A fitted model's guesses for possibly hypothetical materials.

According to ML-r2SCAN, a film of crystalline Ta₃MoN₄ on a-HfO₂ (remark: a learned potential made the glass; this method failed a lab check) has an EWF of 4.76 eV.
At the ML-r2SCAN level, W3La on amorphous ZrO2 (remark: a learned potential made the glass; this method failed a lab check) shows an EWF of 3.57 eV.
According to ML-r2SCAN, a film of Cu₃La on a-HfSiO₄ (remark: a learned potential made the glass; this method failed a lab check) has an EWF of 3.73 eV.
According to ML-r2SCAN, a film of crystalline Mo₃TaN₄ on a-ZrO₂, with 2 interfacial O atoms per nm² (remark: a learned potential made the glass; this method failed a lab check) has an EWF of 4.14 eV.
According to ML-r2SCAN, Ni3Ti on amorphous SiO2 (remark: a learned potential made the glass; this method failed a lab check) has an EWF of 4.19 eV.
At the ML-r2SCAN level, a film of Ir₃Zn on a-HfSiO₄ (remark: a learned potential made the glass; this method failed a lab check) shows an EWF of 4.68 eV.
At the ML-r2SCAN level, La3Tl on amorphous Al2O3 (remark: a learned potential made the glass; this method failed a lab check) shows an EWF of 3.39 eV.
At the ML-r2SCAN level, a film of Pb₃Ta on a-ZrO₂ (remark: a learned potential made the glass; this method failed a lab check) shows an EWF of 4.16 eV.
At the ML-r2SCAN level, HfSr on amorphous HfO2 (remark: a learned potential made the glass; this method failed a lab check) shows an EWF of 3.26 eV.
At the ML-r2SCAN level, CoAl on amorphous HfSiO4 (remark: a learned potential made the glass; this method failed a lab check) shows an EWF of 4.10 eV.
At the ML-r2SCAN level, a film of Al₃Os on a-ZrO₂, with 7 interfacial O atoms per nm² (remark: a learned potential made the glass; this method failed a lab check) shows an EWF of 3.62 eV.
According to ML-r2SCAN, a film of crystalline TaTi on a-Al₂O₃ (remark: a learned potential made the glass; this method failed a lab check) has an EWF of 3.81 eV.
According to ML-r2SCAN, MnMo on amorphous ZrO2 (remark: a learned potential made the glass; this method failed a lab check) has an EWF of 4.08 eV.
According to ML-r2SCAN, a film of largely disordered Al₃Hf on a-HfSiO₄, with 4.5 interfacial O atoms per nm² (remark: a learned potential made the glass; this method failed a lab check) has an EWF of 3.77 eV.
According to ML-r2SCAN, a film of crystalline Ti₃AlN₄ on a-HfSiO₄ (remark: a learned potential made the glass; this method failed a lab check) has an EWF of 3.85 eV.
At the ML-r2SCAN level, a film of Ir₃La on a-HfO₂ (remark: a learned potential made the glass; this method failed a lab check) shows an EWF of 3.74 eV.
According to ML-r2SCAN, a film of Bi₃Zr on a-HfO₂, with 4.5 interfacial O atoms per nm² (remark: a learned potential made the glass; this method failed a lab check) has an EWF of 4.25 eV.
According to ML-r2SCAN, a film of WIr on a-HfO₂ (remark: a learned potential made the glass; this method failed a lab check) has an EWF of 4.24 eV.
According to ML-r2SCAN, a film of Sb₃Ag on a-Al₂O₃ (remark: a learned potential made the glass; this method failed a lab check) has an EWF of 4.55 eV.
At the ML-r2SCAN level, a film of crystalline RuW on a-ZrO₂ (remark: a learned potential made the glass; this method failed a lab check) shows an EWF of 4.14 eV.
According to ML-r2SCAN, a film of Hf₃Rh on a-HfSiO₄ (remark: a learned potential made the glass; this method failed a lab check) has an EWF of 3.91 eV.
At the ML-r2SCAN level, a film of crystalline W₃TaC₄ on a-ZrO₂ (remark: a learned potential made the glass; this method failed a lab check) shows an EWF of 4.04 eV.
At the ML-r2SCAN level, a film of largely disordered Zr₃Ti on a-HfO₂ (remark: a learned potential made the glass; this method failed a lab check) shows an EWF of 3.57 eV.
At the ML-r2SCAN level, a film of crystalline Nb₃Mo on a-ZrO₂, with 7 interfacial O atoms per nm² (remark: a learned potential made the glass; this method failed a lab check) shows an EWF of 4.00 eV.